# Estimates from a network trained on simulations for possibly hypothetical materials

Task: estimate the ML-r²SCAN+SOC result for C4H8BF4P5 (R3).
Answer: spin-splitting parameter α of the valence band 0.0848 eV Å

Q: What does ML-r²SCAN+SOC give for Rb2CdO2 (I4/mmm)?
A: The spin-splitting parameter α of the valence band is 0.0000 eV Å.